Values estimated by a neural network for real and hypothetical materials

Within ML-r²SCAN, tetragonal Hf6Si4Ni2Ir3Ru3 (P-4m2, no. 115) is found to have a permittivity at 633 nm (ε2) of 19.1.
cubic Hf2LiZn (Fm-3m, no. 225) was studied in ML-r²SCAN, where its permittivity at 633 nm (ε2) equals 22.5.
Ti5Ir6P (Immm) was studied in ML-r²SCAN, where its permittivity at 633 nm (ε2) equals 27.0.
tetragonal Cu2RhIn (P4/mmm, no. 123) was studied in ML-r²SCAN, where its permittivity at 633 nm (ε2) equals 17.3.
Within ML-r²SCAN, B2Pd2Pt3 (R-3m) is found to have a permittivity at 633 nm (ε2) of 18.3.
Within ML-r²SCAN, trigonal Sr3Mg2Ge (P-3m1, no. 164) is found to have a permittivity at 633 nm (ε2) of 16.2.
Within ML-r²SCAN, orthorhombic Pt3Ga4Mg (Pmma, no. 51) is found to have a permittivity at 633 nm (ε2) of 17.8.
orthorhombic TaW4C5 (Immm, no. 71) was studied in ML-r²SCAN, where its permittivity at 633 nm (ε2) equals 19.1.
Within ML-r²SCAN, tetragonal Ca2MgAu7 (P-4m2, no. 115) is found to have a permittivity at 633 nm (ε2) of 9.8.
Within ML-r²SCAN, monoclinic ScPd4Sb (C2/m, no. 12) is found to have a permittivity at 633 nm (ε2) of 16.1.
Within ML-r²SCAN, trigonal Sc4Pa56SnTe9 (P-3m1, no. 164) is found to have a permittivity at 633 nm (ε2) of 27.7.
Sr2HfBe13Al2Ga3 (R-3m) was studied in ML-r²SCAN, where its permittivity at 633 nm (ε2) equals 23.7.
monoclinic PtTi4Fe5 (P2_1/c, no. 14) was studied in ML-r²SCAN, where its permittivity at 633 nm (ε2) equals 20.8.
Tm6CaSb2 (P-62m) was studied in ML-r2SCAN+rVV10, where its permittivity at 633 nm (ε2) equals 15.0.
Within ML-r²SCAN, tetragonal ScAl2Ni2PtAu2 (I-4m2, no. 119) is found to have a permittivity at 633 nm (ε2) of 18.5.
Within ML-r²SCAN, MnAsSe (P21/c) is found to have a permittivity at 633 nm (ε2) of 13.1.
hexagonal TiNb3Te6 (P6_322, no. 182) was studied in ML-r²SCAN, where its permittivity at 633 nm (ε2) equals 13.2.
Within ML-r²SCAN, orthorhombic Sc2Cu8Si2NiSn (Pmm2, no. 25) is found to have a permittivity at 633 nm (ε2) of 18.2.
Within ML-r²SCAN, monoclinic Ba8AgGe2 (C2/m, no. 12) is found to have a permittivity at 633 nm (ε2) of 13.1.
Within ML-r²SCAN, tetragonal BaMgCoSi (P4/nmm, no. 129) is found to have a permittivity at 633 nm (ε2) of 9.2.
Within ML-r²SCAN, tetragonal RuPtRh6 (P4/mmm, no. 123) is found to have a permittivity at 633 nm (ε2) of 34.8.
Within ML-r²SCAN, tetragonal YPt5Ga (P4/mmm, no. 123) is found to have a permittivity at 633 nm (ε2) of 24.6.
Within ML-r²SCAN, orthorhombic MgAu5Al2 (Pbam, no. 55) is found to have a permittivity at 633 nm (ε2) of 18.6.
Within ML-r²SCAN, Y4Sc20Ti5Zn6Ga5 (R-3m) is found to have a permittivity at 633 nm (ε2) of 18.5.